Values estimated by a neural network for real and hypothetical materials.

[ML-r2SCAN] triclinic Ga4Ti3O12 [#2]: average lattice thermal conductivity κL at 300 K without isotope scattering (Boltzmann transport equation, r2SCAN) = 3.8 W/m-K
[ML-r2SCAN] tetragonal CuGa3As2Se2 [#115], temp. 300 K: phonon thermal conductivity of the isotopically pure crystal = 10.9 W/m-K
[ML-r2SCAN] hexagonal rubidium hexafluorohafnate [#189], temp. 300 K: phonon thermal conductivity of the isotopically pure crystal = 1.40 W/m-K
[ML-r²SCAN+rVV10] orthorhombic CdSnAsP [#24]: average lattice thermal conductivity κL at 300 K without isotope scattering (Boltzmann transport equation, r2SCAN) = 10.9 W/m-K
[ML-r2SCAN] monoclinic ordered Ba0.5Sr0.5CeO3 [#11]: average lattice thermal conductivity κL at 300 K without isotope scattering (Boltzmann transport equation, r2SCAN) = 1.55 W/m-K
[ML-r²SCAN+rVV10] orthorhombic ordered Cd0.5Mg0.5Se [#33]: average lattice thermal conductivity κL at 300 K without isotope scattering (Boltzmann transport equation, r2SCAN) = 4.4 W/m-K
[ML-r2SCAN] orthorhombic Cd2HgS3 [#37]: average lattice thermal conductivity κL at 300 K without isotope scattering (Boltzmann transport equation, r2SCAN) = 1.31 W/m-K
[ML-r²SCAN+U] triclinic Mg2Ti3Mo5F30 [#1], temp. 300 K: phonon thermal conductivity of the isotopically pure crystal = 2.12 W/m-K
[ML-r2SCAN] orthorhombic Pd2InF7 [#20], temp. 300 K: phonon thermal conductivity of the isotopically pure crystal = 2.60 W/m-K
[ML-r2SCAN] Sc2O2(SO4) [C2/c], at 300 K: phonon thermal conductivity of the isotopically pure crystal = 3.8 W/m-K
[ML-r²SCAN+U] Ba3Fe(BO3)3 [R-3], at 300 K: phonon thermal conductivity of the isotopically pure crystal = 2.53 W/m-K
[ML-r2SCAN] rhombohedral NiAl10O16 [#160]: average lattice thermal conductivity κL at 300 K without isotope scattering (Boltzmann transport equation, r2SCAN) = 15.9 W/m-K
[ML-r2SCAN] Zr3WN6 [Cmc21], at 300 K: phonon thermal conductivity of the isotopically pure crystal = 6.9 W/m-K
[ML-r²SCAN+rVV10] triclinic NaAl2SiHgAs5 [#2], temperature: 300: average lattice thermal conductivity κL at 300 K without isotope scattering (Boltzmann transport equation, r2SCAN) = 1.49 W/m-K
[ML-r²SCAN+rVV10] TiW2O8 [C2/m]: average lattice thermal conductivity κL at 300 K without isotope scattering (Boltzmann transport equation, r2SCAN) = 4.1 W/m-K
[ML-r2SCAN] triclinic IrP3O9 [#2], temp. 300 K: phonon thermal conductivity of the isotopically pure crystal = 5.5 W/m-K
[ML-r²SCAN+rVV10] orthorhombic SnCuCdSiTe4 [#62]: average lattice thermal conductivity κL at 300 K without isotope scattering (Boltzmann transport equation, r2SCAN) = 0.74 W/m-K
[ML-r²SCAN+U] monoclinic Cs2Mg2MnFe2F17 [#4], temp. 300 K: phonon thermal conductivity of the isotopically pure crystal = 0.98 W/m-K
[ML-r²SCAN+rVV10] monoclinic Ba2Cu2NpS5 [#12]: average lattice thermal conductivity κL at 300 K without isotope scattering (Boltzmann transport equation, r2SCAN) = 2.63 W/m-K
[ML-r²SCAN+rVV10] monoclinic TlCrP2S7 [#5], temp. 300 K: phonon thermal conductivity of the isotopically pure crystal = 0.68 W/m-K
[ML-r2SCAN] Tl3AsO7 [R3m], at 300 K: phonon thermal conductivity of the isotopically pure crystal = 1.66 W/m-K
[ML-r2SCAN] TiFeIrAl [F-43m]: average lattice thermal conductivity κL at 300 K without isotope scattering (Boltzmann transport equation, r2SCAN) = 33 W/m-K
[ML-r2SCAN] Ca3PbH2 [Cmcm], at 300 K: phonon thermal conductivity of the isotopically pure crystal = 2.12 W/m-K
[ML-r²SCAN+D4] Sr2NpHfS6 [P21/c], temperature: 300: average lattice thermal conductivity κL at 300 K without isotope scattering (Boltzmann transport equation, r2SCAN) = 2.10 W/m-K
[ML-r²SCAN+U] CuF2 [P42/mnm], at 300 K: phonon thermal conductivity of the isotopically pure crystal = 7.5 W/m-K
[ML-r2SCAN] triclinic BaBe(AsO4)F [#2], temp. 300 K: phonon thermal conductivity of the isotopically pure crystal = 2.28 W/m-K
[ML-r²SCAN+U] Mo2P2O11 [Cm], at 300 K: phonon thermal conductivity of the isotopically pure crystal = 1.98 W/m-K
[ML-r2SCAN] tetragonal zinc silicon nitride [#115], temperature: 300: average lattice thermal conductivity κL at 300 K without isotope scattering (Boltzmann transport equation, r2SCAN) = 96 W/m-K
[ML-r²SCAN+rVV10] orthorhombic SrYAgTe2Se [#63], temp. 300 K: phonon thermal conductivity of the isotopically pure crystal = 1.51 W/m-K
[ML-r²SCAN+rVV10] orthorhombic KLuZnTe3 [#63]: average lattice thermal conductivity κL at 300 K without isotope scattering (Boltzmann transport equation, r2SCAN) = 1.21 W/m-K
[ML-r²SCAN+U] triclinic Ca2CrNb2O8 [#2], temp. 300 K: phonon thermal conductivity of the isotopically pure crystal = 3.6 W/m-K
[ML-r²SCAN+U] trigonal Ba2NiF6 [#152], temp. 300 K: phonon thermal conductivity of the isotopically pure crystal = 1.32 W/m-K